Output of a DFT surrogate for real and hypothetical materials (not calculations)

Crystal	Method	Interface energy E_int [J m-2]
YPd3 on O-terminated diamond(111)	ML-DFT-r2SCAN	-3.41